A (0 0 1) slab of monoclinic O4 Pu1 V1 [C2/m] (from the bulk band edges) was studied in ML-r2SCAN+U, where its IP equals 5.65 eV.
Within ML-DFT (r2SCAN), the (001) surface of Cu9Sb4Au3S12 [P-4m2] (from the bulk band edges) is found to have an IP of 5.03 eV.
A (01-14) slab of trigonal As2 Mg2 Sn1 [P-3m1] (from the bulk band edges) was studied in ML-hybrid DFT (HSE06), where its IP equals 4.05 eV.
A (1 0 0) slab of orthorhombic Ba1 P2 [Pna21] (from the bulk band edges) was studied in ML-hybrid DFT (HSE06), where its IP equals 3.54 eV.
Within ML-DFT (r2SCAN), the (110) surface of CaAgRhF6 [P42nm] (from the bulk band edges) is found to have an IP of 6.64 eV.
Within ML-hybrid DFT (HSE06), a (1 0 0) slab of monoclinic Br17 P1 Ru6 [C2] (from the bulk band edges) is found to have an IP of 6.54 eV.
The (-112) surface of Ba3Al4O9 [P-1] (from the bulk band edges) was studied in ML-DFT (r2SCAN), where its IP equals 5.45 eV.
A (1 1 -2) slab of triclinic cupric molybdate [P-1] (from the bulk band edges) was studied in ML-DFT (r2SCAN), where its IP equals 7.23 eV.
Within ML-r2SCAN+rVV10, the (111) surface of Si2TeS3 [P21/c] (from the bulk band edges) is found to have an IP of 6.18 eV.
A (1 1 0) slab of monoclinic Ba2CuSi2O7 (from the bulk band edges) was studied in ML-hybrid DFT (HSE06), where its IP equals 6.60 eV.
The (20-1) surface of Rb2TaF7 [C2/c] (from the bulk band edges) was studied in ML-hybrid DFT (HSE06), where its IP equals 9.83 eV.
A (0 1 0) slab of monoclinic Fe1 Li1 Te2 [Pc] (from the bulk band edges) was studied in ML-DFT (r2SCAN), where its IP equals 5.29 eV.
Within ML-hybrid DFT (HSE06), the (110) surface of Sc31AsO64 [Cm] (from the bulk band edges) is found to have an IP of 6.80 eV.
Within ML-DFT (r2SCAN), a (0 1 1) slab of orthorhombic AtH12C4Cl3F4 [Fmmm] (from the bulk band edges) is found to have an IP of 6.70 eV.
Within ML-hybrid DFT (HSE06), the (11-20) surface of GaAs [P63mc] (from the bulk band edges) is found to have an IP of 5.20 eV.
A (1 3 0) slab of monoclinic vanadium tetraphosphide [C2/c] (from the bulk band edges) was studied in ML-DFT (r2SCAN), where its IP equals 5.06 eV.